# Learned estimates of DFT results for known or invented materials (not calculations)

Calculations on the LaScO3/KTa0.5Sb0.5O3 interface (substrate: LaIn0.5Lu0.5O3(001)) with an ML model of a dielectric-dependent hybrid with spin–orbit coupling (remark: this method failed a lab check) yield a hole barrier from the first layer into the second layer of 0.18 eV.
Calculations on the SrSnO3/Ba0.5Pb0.5Zr0.75Ge0.25O3 interface (substrate: LaInO3(001)) with an ML model of a dielectric-dependent hybrid with spin–orbit coupling (remark: this method failed a lab check) yield a hole barrier from the first layer into the second layer of -1.02 eV.
Calculations on the NaTaO3/KTa0.25Nb0.75O3 interface (substrate: Sr0.5Ca0.5SnO3(001)) with an ML model of a dielectric-dependent hybrid with spin–orbit coupling (remark: this method failed a lab check) yield a hole barrier from the first layer into the second layer of -0.18 eV.
Calculations on the Sr0.5Pb0.5ZrO3/LaGaO3 interface (substrate: KTaO3(001)) with an ML model of a dielectric-dependent hybrid with spin–orbit coupling (remark: this method failed a lab check) yield a hole barrier from the first layer into the second layer of 0.93 eV.
With an ML model of a dielectric-dependent hybrid with spin–orbit coupling, we obtain for the β-AlGaO3/β-In0.25Ga1.75O3 interface (substrate: β-Al0.5Ga1.5O3(001)) (remark: this method failed a lab check) a hole barrier from the first layer into the second layer of -0.16 eV.
With an ML model of a dielectric-dependent hybrid with spin–orbit coupling, we obtain for PbTiO3/KNbO3 on LaScO3(001) (remark: this method failed a lab check) a hole barrier from the first layer into the second layer of 0.82 eV.
With an ML model of a dielectric-dependent hybrid with spin–orbit coupling, we obtain for the PbSnO3/Sr0.5Ca0.5ZrO3 interface (substrate: PbZr0.5Ti0.5O3(001)) (remark: this method failed a lab check) a hole barrier from the first layer into the second layer of 0.96 eV.
With an ML model of a dielectric-dependent hybrid with spin–orbit coupling, we obtain for the La0.5Bi0.5Ga0.5Sc0.5O3/Sr0.5Pb0.5Sn0.5Ge0.5O3 interface (substrate: NdGaO3(001)) (remark: this method failed a lab check) a hole barrier from the first layer into the second layer of 0.33 eV.
With an ML model of a dielectric-dependent hybrid with spin–orbit coupling, we obtain for Ba0.5Pb0.5HfO3/LaInO3 on K0.5Na0.5NbO3(001) (remark: this method failed a lab check) a hole barrier from the first layer into the second layer of 0.34 eV.
Calculations on β-Al1.25In0.5Ga0.25O3/β-Al0.75Ga1.25O3 on β-AlGaO3(−201) with an ML model of a dielectric-dependent hybrid with spin–orbit coupling (remark: this method failed a lab check) yield a hole barrier from the first layer into the second layer of 0.32 eV.
With an ML model of a dielectric-dependent hybrid with spin–orbit coupling, we obtain for the SrZrO3/BiYO3 interface (substrate: Ba0.5Sr0.5TiO3(001)) (remark: this method failed a lab check) a hole barrier from the first layer into the second layer of -1.58 eV.
Calculations on the β-In0.25Ga1.75O3/β-Al0.75In0.5Ga0.75O3 interface (substrate: β-Ga2O3(−201)) with an ML model of a dielectric-dependent hybrid with spin–orbit coupling (remark: this method failed a lab check) yield a hole barrier from the first layer into the second layer of -0.16 eV.
Calculations on the β-Al0.75In0.25GaO3/β-Al0.75In0.5Ga0.75O3 interface (substrate: β-Al0.75In0.25GaO3(−201)) with an ML model of a dielectric-dependent hybrid with spin–orbit coupling (remark: this method failed a lab check) yield a hole barrier from the first layer into the second layer of -0.26 eV.
Calculations on β-Al0.75In0.5Ga0.75O3/β-AlIn0.5Ga0.5O3 on β-Ga2O3(010) with an ML model of a dielectric-dependent hybrid with spin–orbit coupling (remark: this method failed a lab check) yield a hole barrier from the first layer into the second layer of 0.09 eV.
With an ML model of a dielectric-dependent hybrid with spin–orbit coupling, we obtain for Sr0.5Ca0.5Zr0.75Hf0.25O3/PbHfO3 on K0.5Na0.5TaO3(001) (remark: this method failed a lab check) a hole barrier from the first layer into the second layer of -1.18 eV.
Calculations on K0.5Ag0.5NbO3/BaTi0.75Ge0.25O3 on PbSnO3(001) with an ML model of a dielectric-dependent hybrid with spin–orbit coupling (remark: this method failed a lab check) yield a hole barrier from the first layer into the second layer of 0.20 eV.
Calculations on PbTi0.25Ge0.75O3/LaAl0.75Lu0.25O3 on La0.5Bi0.5AlO3(001) with an ML model of a dielectric-dependent hybrid with spin–orbit coupling (remark: this method failed a lab check) yield a hole barrier from the first layer into the second layer of 0.64 eV.
Calculations on the Ba0.5Pb0.5Zr0.5Hf0.5O3/PbZrO3 interface (substrate: SrSnO3(001)) with an ML model of a dielectric-dependent hybrid with spin–orbit coupling (remark: this method failed a lab check) yield a hole barrier from the first layer into the second layer of -0.31 eV.
Calculations on the BaHf0.5Ti0.5O3/CaHfO3 interface (substrate: Ba0.5Ca0.5TiO3(001)) with an ML model of a dielectric-dependent hybrid with spin–orbit coupling (remark: this method failed a lab check) yield a hole barrier from the first layer into the second layer of 0.28 eV.
Calculations on the Ba0.5Ca0.5HfO3/Ca0.5Pb0.5Hf0.75Ti0.25O3 interface (substrate: NaSbO3(001)) with an ML model of a dielectric-dependent hybrid with spin–orbit coupling (remark: this method failed a lab check) yield a hole barrier from the first layer into the second layer of -1.60 eV.
Calculations on the β-Al0.75Ga1.25O3/β-Al1.25In0.5Ga0.25O3 interface (substrate: β-Al0.25In0.25Ga1.5O3(−201)) with an ML model of a dielectric-dependent hybrid with spin–orbit coupling (remark: this method failed a lab check) yield a hole barrier from the first layer into the second layer of -0.12 eV.
Calculations on the β-Al1.5In0.5O3/β-AlLuO3 interface (substrate: β-Al0.5In0.5GaO3(001)) with an ML model of a dielectric-dependent hybrid with spin–orbit coupling (remark: this method failed a lab check) yield a hole barrier from the first layer into the second layer of -0.42 eV.
With an ML model of a dielectric-dependent hybrid with spin–orbit coupling, we obtain for the Ba0.5Sr0.5TiO3/NaSbO3 interface (substrate: SrTiO3(001)) (remark: this method failed a lab check) a hole barrier from the first layer into the second layer of 1.12 eV.
With an ML model of a dielectric-dependent hybrid with spin–orbit coupling, we obtain for YInO3/Sr0.5Ca0.5Zr0.5Ti0.5O3 on Sr0.5Pb0.5Hf0.5Ti0.5O3(001) (remark: this method failed a lab check) a hole barrier from the first layer into the second layer of 0.44 eV.